- Y$_{16}$Ag$_3$Au$_3$Se$_8$ in R3m: ML-r2SCAN+rVV10 (remark: without LO-TO splitting) highest zone-center phonon frequency 210 cm⁻¹
- Sr$_7$ZnW$_{16}$O$_{48}$ in Cm: ML-r2SCAN (remark: without LO-TO splitting) highest zone-center phonon frequency 876 cm⁻¹
- Lu$_2$PdO$_4$ in P2$_1$/c: ML-r2SCAN (remark: without LO-TO splitting) highest zone-center phonon frequency 653 cm⁻¹
- Zr$_3$Se$_2$S$_4$ in P3m1: ML-r2SCAN+rVV10 (remark: without LO-TO splitting) highest zone-center phonon frequency 335 cm⁻¹